Surrogate-model predictions.

ML-r²SCAN run on La2PdPt9 (space group Cmmm) finished: imaginary part of the interband dielectric function at 1.5 eV = 33.6
ML-HSE06 run on Tl5BrI4 (space group R-3m) finished: predicted E_g^dir = 2.54 eV
ML-r2SCAN+rVV10 run on KCeSe₂ (space group R-3m) finished: predicted E_g^dir = 0.95 eV
ML-r2SCAN+rVV10 run on P-31c Ti₆O(0001) with a P-3m1 NiTe₂(0001) overlayer finished: work function of NiTe₂ minus that of Ti₆O = 0.06 eV
ML-r²SCAN run on MgFeAsO (space group P4/nmm) finished: visible light transmittance of a 10 nm film = 39.5 %
ML-r2SCAN+U+rVV10 run on K₇Mo₉O₁₈ (space group P-43m) finished: volume per atom = 14.0 A^3/atom
ML-DD-r2SCANH with spin-orbit coupling run on Li₂ZnSiSe₄ (space group I-4) finished: energy by which the lowest direct gap exceeds the band gap with the DD-r2SCANH functional = 0.029 eV
ML-r²SCAN run on Co₃TiSe₈ (space group Immm) finished: lowest energy among non-FM spin configurations, referenced to FM = 1 meV per magnetic atom
ML-r²SCAN run on ScAuIn (space group Pnma) finished: Poisson's ratio ν = 0.335
ML-r²SCAN run on Cd2Co3O5 (space group Cmmm) finished: predicted slope of E_g versus the natural logarithm of volume = -1.76 eV
ML-r2SCAN+rVV10 run on Lu₆PtI₁₀ (space group P-1) finished: m*_DOS,h = 2.08 m0
ML-r2SCAN+rVV10 shifted to the HSE06 gap run on Rb₄SiS₄ (space group P4₂/nmc) finished: RI at 589 nm (polarization ⊥ c) = 1.91
ML-r²SCAN run on MnGa12 (space group I-42d) finished: resistivity–mean free path product (ρλ) = 19.2 ×10⁻¹⁶ Ω m²
ML-r²SCAN run on Hf₂Sc₃Zn₄₆Fe (space group I4/mmm) finished: magnetic polarization J = 0.037 T
ML-r²SCAN run on CsGdRu4Sn4 (space group P4/mmm) finished: magnetization M = 0.245 μB/atom
ML-r2SCAN+rVV10 run on P6₃/mmc InGaO₃(0001) with a Fm-3m Al(111) overlayer finished: interface dipole barrier = -0.26 eV